Surrogate-model predictions

hexagonal BN, vanadium in an interstitial position paired with a gallium substitutional on nitrogen by surrogate HSE => binding energy (positive if they attract) (Ga_N(0) + vanadium_i(+2) → Ga_N–vanadium_i(+2)) 1.93 eV
bixbyite In2O3, single Be atom replacing In and a single O vacancy on neighbouring sites by estimated HSE06 => neutral binding energy 3.12 eV
zinc-blende GaP (space group F-43m), nearest-neighbor pair of niobium in place of one gallium atom and arsenic substituting for phosphorus by ML-estimated HSE06 (remark: shallow levels aren't counted) => (0/-1) level measured from the valence band maximum 2.09 eV
HfZrO4 (space group Pc), Mg_Hf-P_Zr pair, an ordered alloy by ML-predicted HSE06 (remark: shallow levels aren't counted) => -1/-3 level, VBM-referenced 4.62 eV
InGaZnO4 (space group P2/m), Ag_Zn substitution paired with substitutional P on the In sublattice, an ordered alloy by ML-predicted HSE06 => binding energy, neutral complex from neutral partners 2.55 eV
zinc-blende GaAs, complex of germanium on the gallium site and lutetium on the gallium site by estimated HSE06 => binding energy (positive if they attract) (between neutral defects) 0.02 eV
ZnTe, interstitially diffusing Cr carrying total charge +3, zinc-blende by ML-predicted r2SCAN => rate-limiting migration barrier 1.16 eV
zinc-blende ZnSe, diffusing P interstitials in the -1 charge state by ML-r2SCAN => activation energy for migration 0.84 eV
silicon, Au at a site normally held by Si as a nearest neighbour of Co at an interstitial site by ML-estimated HSE06 (remark: shallow levels aren't counted) => (+1/0) level measured from the valence band maximum 0.3 eV
SiGe, ordered as zinc blende (the real alloy is random), interstitial Co next to interstitial Ni by surrogate HSE06 => binding energy for all-neutral constituents 0.27 eV
CuAu-I ordered InGaAs2, aluminum replacing a gallium atom paired with hafnium at a gallium site, an ordered alloy by estimated HSE06 => binding energy (positive if they attract) (Al_Ga(0) + Hf_Ga(+1) → Al_Ga–Hf_Ga(+1)) -0.02 eV
rhombohedral LaAlO3, interstitial Mn atom [+3] by ML-estimated HSE06 => activation energy for migration 1.47 eV
germanium, pair made of H in an interstitial position and substitutional vanadium by estimated DFT-HSE06 => binding energy (Fermi level at the valence band maximum, positive if bound) 0.39 eV
wurtzite GaN (space group P63mc), Fe_i interstitial beside Mn substituting for Ga by surrogate HSE06 (remark: shallow levels aren't counted) => +2/+1 level relative to the VBM 0.77 eV
β-Ga2O3, interstitial Ni next to interstitial Ni by estimated HSE06 => binding energy (positive if they attract) (Ni_i(0) + Ni_i(0) → Ni_i–Ni_i(0)) 0.36 eV
diamond, complex of Ag at a C site and Ge at a C site by ML-HSE06 (remark: shallow levels aren't counted) => ε(0/-1) above the valence band maximum 1.77 eV
Si2N2O, diffusing F interstitials in the +1 charge state, orthorhombic by surrogate r2SCAN => energy barrier for diffusion (excluding formation) 1.38 eV
2H-WSe2 (space group P63/mmc), Ti on W's site next to a vacancy of W by ML-HSE06 (remark: shallow levels aren't counted) => position of the 0/-1 level above the VBM 0.2 eV
monoclinic HfO2, Cr_i-Li_i complex by ML-predicted HSE06 => association energy for Cr_i(-1) + Li_i(+1) → Cr_i–Li_i(0) 0.56 eV
bixbyite Sc2O3, Se atom occupying an O site beside Li replacing a Sc atom by ML-estimated HSE06 => binding energy associated with Li_Sc(-2) + Se_O(0) → Li_Sc–Se_O(-2) 0.8 eV
corundum (Al2O3), B replacing an Al atom next to a vacant O site by ML-predicted HSE06 => binding energy associated with B_Al(0) + v_O(0) → B_Al–v_O(0) 0.44 eV
α-quartz SiO2 (space group P3221), complex of Sr replacing a Si atom and a Cu atom at an interstitial site by estimated HSE06 => pair binding energy (Sr_Si(-2) + Cu_i(-1) → Sr_Si–Cu_i(-3)) -0.21 eV
cubic BAs (space group F-43m), defect pair of a vanadium interstitial defect and Si substituting for B by ML-predicted HSE06 => binding energy (positive if they attract) (Si_B(+1) + vanadium_i(0) → Si_B–vanadium_i(+1)) 0.16 eV
2H-WS2, interstitial Li atom and interstitial H on neighbouring sites by ML-HSE06 => binding energy (positive if they attract) (H_i(-1) + Li_i(+1) → H_i–Li_i(0)) 1.11 eV